Estimated by a model fitted to DFT

ML-estimated r2SCAN predicts that Co on interstitial sites with charge +2 in HfSiO4 (zircon-type) has a migration barrier of 0.62 eV. ML-HSE06 gives a single S atom replacing O immediately neighbouring Te occupying one O site in bixbyite In2O3 (space group Ia-3) (remark: shallow levels aren't counted) a transition level below conduction band (+2/0) of 0.85 eV. ML-HSE06 gives substitutional B on the Ge site next to Zn on the Ge sublattice in germanium a complex binding energy, B_Ge(-1) + Zn_Ge(-2) → B_Ge–Zn_Ge(-3) of -0.6 eV. ML-r2SCAN predicts that interstitial Mn atoms with charge 0 in HfO2 (monoclinic) has a migration enthalpy of 2.69 eV. estimated HSE06 gives an extra Na atom between lattice sites in the first coordination shell of interstitial Cl in diamond cubic Si (remark: shallow levels aren't counted) a +2/+1 ionization level above the VBM of 0.7 eV. surrogate HSE06 predicts that Ti on Ga's site next to interstitial F in wurtzite GaN (remark: shallow levels aren't counted) has a +1/0 thermodynamic level (from VBM) of 0.25 eV. ML-predicted HSE06 gives the first-neighbour pair formed by an extra O atom between lattice sites and the Re_Al substitutional defect in sapphire (Al2O3) (remark: shallow levels aren't counted) a ε(-2/-3) referenced to the valence band edge of 7.43 eV. estimated HSE06 gives W migration by the interstitial mechanism in GaAs (space group F-43m) (zinc-blende, charge 0) a rate-limiting migration barrier of 1.34 eV. surrogate HSE06 gives In on Ga's site next to interstitial P in zinc-blende GaP a binding energy associated with In_Ga(0) + P_i(+1) → In_Ga–P_i(+1) of 0.01 eV. estimated HSE06 gives the Nb_Ga-H_i pair in β-Ga2O3 a E_B (neutral) of 0.12 eV. ML-predicted HSE06 gives Na on Si's site next to Zn on Si's site in alpha-quartz SiO2 (space group P3221) a binding energy with the Fermi level at the conduction band's bottom of -2.8 eV. ML-predicted HSE06 gives Sc substituting for Mg immediately neighbouring a single Hf atom replacing Mg in B1 MgO (remark: shallow levels aren't counted) a transition level above valence band (+1/0) of 6.04 eV. ML-predicted HSE06 gives an extra Cr atom between lattice sites and O on the C sublattice on neighbouring sites in 4H-SiC a binding energy (positive if they attract) (O_C(0) + Cr_i(+1) → O_C–Cr_i(+1)) of 1.79 eV. estimated r2SCAN predicts that W_Be bound to a nearest-neighbour Be vacancy carrying total charge -1 in wurtzite BeO has a migration barrier of 2.65 eV. ML-predicted HSE06 gives the nearest-neighbour configuration of F on the S sublattice and Li at a site normally held by Mo in bulk 2H-MoS2 a complex binding energy for total charge -1 of 2.24 eV. surrogate r2SCAN predicts that interstitially diffusing C with charge 0 in rutile GeO2 has an energy barrier for diffusion (excluding formation) of 1.69 eV. ML-predicted r2SCAN predicts that Mg_Au + V_Au complex in fcc Au has a migration enthalpy of 0.6 eV. ML-HSE06 gives N on the O site next to a H atom at an interstitial site in rutile TiO2 (remark: shallow levels aren't counted) a +8/+6 level below the conduction band minimum of 2.75 eV. ML-predicted HSE06 gives Ca replacing an Al atom next to a Be atom at an interstitial site in wurtzite AlN an energy released by the reaction Ca_Al(-1) + Be_i(+2) → Ca_Al–Be_i(+1) of 1.87 eV. surrogate HSE06 predicts that Ba substituting for Sn in the first coordination shell of the Lu-on-Sn substitution in rutile SnO2 has a binding energy of the -2 complex of 0.1 eV. surrogate HSE06 predicts that Sb in place of one Si atom beside Ag replacing a Si atom in zinc-blende SiGe (an ordered alloy) has a binding energy (attraction positive) for Ag_Si(-2) + Sb_Si(+1) → Ag_Si–Sb_Si(-1) of 0.52 eV. ML-estimated r2SCAN predicts that vacancy-assisted Ti on Zn sites (with V_Zn) carrying total charge 0 in ZnTe (space group F-43m) (zinc-blende) has a diffusion barrier of 1.4 eV. ML-predicted r2SCAN predicts that H_int in charge state -1 in LaAlO3 (rhombohedral) has a migration energy of 0.97 eV. surrogate HSE06 predicts that Mo on B's site next to a vacancy of B in hexagonal BN has a pair binding energy at total charge -1 of 3.84 eV. ML-predicted HSE06 gives Ga substituting for Zr and interstitial O on neighbouring sites in baddeleyite (ZrO2) a fixed-charge binding energy (q = -1) of 0.44 eV. surrogate HSE06 predicts that the Ag_Hf substitutional defect paired with one As atom in place of a host O atom at nearest-neighbour distance in Hf0.5Zr0.5O2 in hafnia's polar orthorhombic form, with Hf and Zr in alternate (001) planes (remark: shallow levels aren't counted) has a thermodynamic +5/+4 level above the valence band of 0.61 eV. estimated r2SCAN predicts that arsenic hopping via vacancies in C (space group Fd-3m) (diamond-cubic, on C's site, paired with a vacancy of C, charge -2) has a long-range migration barrier of 7.46 eV. ML-predicted HSE06 gives substitutional manganese on the silicon sublattice paired with an iron interstitial in orthorhombic Si2N2O (remark: shallow levels aren't counted) a 0/-1 thermodynamic level (from VBM) of 3.52 eV. ML-HSE06 gives substitutional beryllium on the scandium sublattice next to niobium substituting for scandium in cubic Sc2O3 (remark: shallow levels aren't counted) a transition level above valence band (0/-1) of 4.51 eV. surrogate HSE06 predicts that C in place of one La atom next to an extra, interstitial Cu atom in hexagonal La2O3 (space group P-3m1) has a defect-pair binding energy for C_La(-5) + Cu_i(+1) → C_La–Cu_i(-4) of 2.51 eV. ML-HSE06 gives the 1NN complex of substitutional Sc on the W site with substitutional O on the Se site in 2H-WSe2 a binding energy (Fermi level at mid-gap) of 0.6 eV. ML-HSE06 gives C on N's site next to Mg on Si's site in beta-Si3N4 (remark: shallow levels aren't counted) a transition level above valence band (0/-1) of 1.43 eV.